# Approximate values from a learned model for real and hypothetical materials

Calculations on Rh3Ga (I4/mmm) with ML-r²SCAN yield a plasma frequency of 3.2 eV.

With ML-r²SCAN, we obtain for tetragonal Sc2PdFe5Be2 (P4/mbm, No. 127) a plasma frequency of 3.3 eV.